# Properties predicted by machine learning for possibly hypothetical materials

When Sr2Sn3S8 (strontium tin sulfide) (R-3m) is calculated with ML-HSE (remark: without LO-TO splitting), the highest phonon wavenumber at q = 0 (without LO–TO splitting) is 337 1/cm.

We ran ML-r2SCAN with HSE06 band edges on Sn-site Sb (Sb_Sn) in ZnSnF6 (zinc tin fluoride) (R-3) (remark: further charges may be stable) and found that its trap level Et − Ev (+/0) is 5.10 eV.

When O-site N (N_O) in Ba2Si3O8 (P21/c) is calculated with ML-r2SCAN with HSE06 band edges (remark: further charges may be stable), the trap level Et − Ev (+/0) is 0.22 eV.

When Zr6HgSb2 (zirconium mercury antimonide) (P-62m) is calculated with ML-r²SCAN, the free-carrier plasma frequency is 2.50 eV.

We ran ML-r2SCAN+rVV10 with HSE06 band edges on monolayer ZrNCl on RhTe2 (remark: this method failed a lab check) and found that its barrier height ΦBn is 0.50 eV.

We ran ML-RPBE on the (1-10) surface of Ba2Sc2Se5 (P-1) and found that its Ead of H using RPBE is 1.07 eV.

When Y7CsI12 (yttrium cesium iodide) (R-3) is calculated with ML-r2SCAN+rVV10, the formation energy from the elements is -1.43 eV/atom.

We ran ML-r2SCAN and r2SCAN+rVV10 on Li2SrSe2 (lithium strontium selenide) (P-3m1) and found that its static relative permittivity is 8.8.